Estimated by a model fitted to DFT

Q: What does ML-predicted HSE06 give for W_i migration in zinc-blende InP (charge state 0)?
A: The migration barrier is 1.18 eV.

Q: What does surrogate HSE06 give for vacancy-mediated Cu diffusion on the Si sublattice in 4H-SiC (charge state -2)?
A: The migration barrier is 3.39 eV.

Task: estimate the estimated r²SCAN result for N_i migration in ordered ferroelectric HfZrO4 (charge state +1).
Answer: migration barrier 1.24 eV

Task: estimate the ML-r²SCAN result for S_i migration in zinc-blende GaP (charge state 0).
Answer: migration barrier 0.93 eV

Q: What does ML-estimated r²SCAN give for Co migration by the interstitial mechanism in ZrO2 (P42/nmc) (tetragonal, charge +1)?
A: The migration barrier is 1.93 eV.

Task: estimate the surrogate HSE06 result for P_i migration in bulk 2H-WSe2 (charge state +3).
Answer: migration barrier 1.44 eV

Task: estimate the ML-predicted r²SCAN result for vacancy-mediated Nb diffusion on the Zn sublattice in wurtzite ZnO (charge state -1).
Answer: migration barrier 1.55 eV

Task: estimate the surrogate r²SCAN result for Fe migration by the interstitial mechanism in Cu2O (Pn-3m) (cuprite, charge +3).
Answer: migration barrier 0.62 eV

Q: What does estimated r²SCAN give for Sn migration by the interstitial mechanism in ZnTe (F-43m) (zinc-blende, charge +2)?
A: The migration barrier is 0.93 eV.

Q: What does ML-estimated r²SCAN give for vacancy-mediated P diffusion on the O sublattice in wurtzite BeO (charge state +1)?
A: The migration barrier is 3.04 eV.

Q: What does ML-estimated r²SCAN give for vacancy-mediated Be diffusion on the Ta sublattice in WC-type TaN?
A: The migration barrier is 2.98 eV.

Task: estimate the ML-estimated r²SCAN result for vacancy-mediated I diffusion on the N sublattice in hexagonal BN (charge state -1).
Answer: migration barrier 5.66 eV

Task: estimate the estimated HSE06 result for W_i migration in zinc-blende GaSb (charge state +2).
Answer: migration barrier 1.19 eV

Task: estimate the surrogate r²SCAN result for vacancy-mediated Nb diffusion on the Al sublattice in corundum Al2O3 (charge state -2).
Answer: migration barrier 2.66 eV

Task: estimate the estimated HSE06 result for Ca_i migration in zinc-blende AlAs (charge state +2).
Answer: migration barrier 1.57 eV

Task: estimate the estimated r²SCAN result for Au_i migration in fluorite-type CaF2 (charge state -1).
Answer: migration barrier 1.08 eV

Task: estimate the estimated HSE06 result for Mo_i migration in rutile TiO2 (charge state +4).
Answer: migration barrier 1.58 eV

Task: estimate the ML-estimated r²SCAN result for Ni_i migration in monoclinic HfO2 (charge state +3).
Answer: migration barrier 3.52 eV

Task: estimate the ML-predicted HSE06 result for Sb_i migration in diamond-cubic Ge (charge state -1).
Answer: migration barrier 0.73 eV

Task: estimate the ML-predicted HSE06 result for Zr_i migration in bixbyite Sc2O3 (charge state +4).
Answer: migration barrier 2.32 eV

Task: estimate the ML-predicted HSE06 result for interstitial vanadium diffusion in rutile GeO2 (charge state +2).
Answer: migration barrier 1.33 eV

Q: What does surrogate HSE06 give for Pt migration by the interstitial mechanism in In2O3 (Ia-3) (bixbyite, charge 0)?
A: The migration barrier is 1.38 eV.

Task: estimate the ML-r²SCAN result for Hf_i migration in α-quartz SiO2 (charge state 0).
Answer: migration barrier 1.21 eV

Task: estimate the ML-estimated HSE06 result for vacancy-mediated Te diffusion on the O sublattice in hexagonal La2O3 (charge state 0).
Answer: migration barrier 3.17 eV